Values estimated by a neural network for real and hypothetical materials (not simulated directly)

| compound | symmetry | case | functional | surface energy σ [J m-2] |
|---|---|---|---|---|
| CoGa7In2Pd2 | Pnma | (013) surface | ML-r2SCAN | 0.86 |